Output of a DFT surrogate for real and hypothetical materials (not simulated directly):

crystal & symmetry & functional & shear modulus [GPa] \\
\hline
Ba$_8$Sb$_5$S & No. 82 & ML-r2SCAN+rVV10 & 16.2 \\
CoAl$_4$O$_8$H$_3$ & No. 166 & ML-r2SCAN & 115 \\
K$_2$Mg$_6$Pb$_3$ & No. 189 & ML-r2SCAN & 13.7 \\
Ga$_2$NiPt & No. 11 & ML-r2SCAN & 54 \\
Pd$_4$Si & No. 87 & ML-r2SCAN & 39.9 \\
Al$_3$V$_2$InBi$_2$O$_{14}$ & No. 148 & ML-r2SCAN & 59 \\
Hf3BeB5 & P-62m & ML-r2SCAN & 236 \\
Al$_{21}$Cu$_8$Pd$_4$S$_6$ & No. 6 & ML-r2SCAN & 46.2 \\